Rough figures, taken from calculations and perturbed at random.

The double acceptor level (2−/−) above Ev for the complex formed by Zr replacing Hf and an O vacancy in monoclinic hafnium oxide, according to approximate r2SCAN, is 4.63 eV.
[approximate r2SCAN] The grain-boundary segregation free energy ΔG_seg for Al in hcp Co at 800 K is -0.15 eV.
System: Ge on Si's site next to interstitial F in 4H-SiC (P63mc); functional: approximate HSE06; Eb (energy cost of separating the pair) for EF at the VBM: 0.00 eV.
According to approximate r2SCAN, the upper bound for the barrier height of long-range 3-D migration for V_La-mediated Ca_La diffusion in hexagonal lanthanum oxide (P-3m1, net charge -4) (remark: The guest and the vacancy have formal charges of one sign, so they may repel, and be kept together only by the definition) equals about 2.07 eV.
Checked the approximate HSE06 metastable acceptor level (−/0) above Ev for Ga on Hf's site next to La on Hf's site in HfZrO4 (Pc, an ordered alloy) (remark: the host may rearrange around Ga_Hf–La_Hf(0)) and got about 1.93 eV.
The approximate r2SCAN+rVV10 with HSE06 band edges number for the Ev(HfS2) - Ev(MgI2) of a magnesium iodide/hafnium disulfide van der Waals heterostructure (remark: this method failed a lab check: barrier for holes) is about -0.41 eV.
